These calculated values have been blurred a little, so none is exact.

The value we adopt for the approximate DFT-r2SCAN trap level Et − Ev (−1/0) of an O vacancy paired with Si substituting for Zr in monoclinic ZrO2 (P21/c) is 4.04 eV.
Entry for C on Si's site next to a vacancy of O in α-quartz SiO2 (P3221) (remark: C_Si–v_O(0) may not be converged; C_Si–v_O(0) has rearranged away from the named sites): approximate DFT-HSE06 association energy (> 0 is attractive) for neutral defects = 0.73 eV.
Within the approximate DFT-HSE06 approximation, the association energy (> 0 is attractive) for neutral defects for Mn substituting for Ga paired with Mg substituting for Ga in GaN takes the value about 1.69 eV.
Evaluating the association energy (> 0 is attractive) for EF = Ev + Eg/2 for Co in an interstitial position paired with a substitutional Ge atom in Si with approximate DFT-HSE06 gives about -0.08 eV.
The entry for the Ru(10-14) GB with S_i at site 1 records the approximate r2SCAN (Ansatz, relaxing) average segregation energy per defect as about -2.64 eV.
For Sc incorporated on Ga or In sites at the In0.25Ga0.75N/GaN(0001) heterojunction interface (incorporated dose: 2.85x10^14 at/cm2) (remark: a nearly equal site gives another shift), the interfacial segregation energy relative to bulk In0.25Ga0.75N at the approximate DFT-HSE06 level of theory is about -0.04 eV.
